Surrogate-model predictions for real and hypothetical materials (not first-principles results):

Na2W4O9 in Cm by ML-DFT (r2SCAN) → mean electron mass 4 electron masses
MgAu₂O₄ in #88 by ML-DFT (r2SCAN) → mean electron mass 2.2 electron masses
Al₂CS in #122 by ML-HSE06 with spin-orbit coupling where it matters → mean electron mass 0.3 electron masses
Ca₃CdCl₈ in #166 by ML-r2SCAN+rVV10 → mean electron mass 0.6 electron masses
KNi(ClO₄)₂ in #1 by ML-r2SCAN+U → mean electron mass 25 electron masses
ThBPO₃N₂ in #14 by ML-DFT (r2SCAN) → mean electron mass 8 electron masses
ordered Ba₀.₁Sr₀.₈Ca₀.₁O in #57 by ML-DFT (r2SCAN) → mean electron mass 0.6 electron masses
Ba₃TePBr₁₅ in #2 by ML-r2SCAN+rVV10 → mean electron mass 2.7 electron masses
CdAu₂O₄ in #88 by ML-DFT (r2SCAN) → mean electron mass 2.0 electron masses
Ni₂MoO₅ in #12 by ML-DFT (r2SCAN) → mean electron mass 7 electron masses
Sr2Ag2O5 in Pna21 by ML-r2SCAN+U → mean electron mass 3 electron masses
Na₃K₃HgCl₈ in #166 by ML-DFT (r2SCAN) → mean electron mass 0.7 electron masses
Sc2Cr2O7 in Fd-3m by ML-r2SCAN+U → mean electron mass 1.5 electron masses
NaSrAlH₆ in #13 by ML-DFT (r2SCAN) → mean electron mass 0.5 electron masses
Na₃Sc₃TiSe₈ in #166 by ML-DFT (r2SCAN) → mean electron mass 1.6 electron masses
CaY₆HfSe₈S₄ in #149 by ML-r2SCAN+rVV10 → mean electron mass 0.8 electron masses
CsLi₂TlTiO₄ in #55 by ML-r2SCAN+rVV10 → mean electron mass 1.3 electron masses
Nb₂TeSe₃I₄ in #2 by ML-r2SCAN+rVV10 → mean electron mass 1.7 electron masses
YBiSe₃ in #62 by ML-r2SCAN+rVV10 → mean electron mass 0.6 electron masses
Gd₂O₂(CN₂) in #164 by ML-DFT (r2SCAN) → mean electron mass 2.2 electron masses
Ag₂AlBO₄ in #82 by ML-DFT (r2SCAN) → mean electron mass 0.4 electron masses
Cs6SrCl8 in R-3 by ML-r2SCAN+rVV10 → mean electron mass 0.5 electron masses
GaMnS₂ in #15 by ML-r2SCAN+rVV10 → mean electron mass 1.0 electron masses
Mn₃AuO₈ in #9 by ML-r2SCAN+U → mean electron mass 4 electron masses
Mg₂BiAsO₆ in #146 by ML-DFT (r2SCAN) → mean electron mass 0.7 electron masses
BeP₂ in #96 by ML-DFT (r2SCAN) → mean electron mass 0.7 electron masses
Cs3K2MgMn2I11 in P21 by ML-r2SCAN+U+rVV10 → mean electron mass 2.3 electron masses
MgSnAs₂ in #115 by ML-r2SCAN+rVV10 → mean electron mass 0.08 electron masses
PbV₂O₆ in #15 by ML-HSE06 with spin-orbit coupling where it matters, over all directions → mean electron mass 3 electron masses
AlSi₄As in #186 by ML-HSE06 with spin-orbit coupling where it matters, over all directions → mean electron mass 0.3 electron masses
Ag₉Sb₂AsSe₆S₆ in #31 by ML-r2SCAN+rVV10 → mean electron mass 0.22 electron masses
Sb₂O₂IF in #87 by ML-r2SCAN+rVV10 → mean electron mass 0.6 electron masses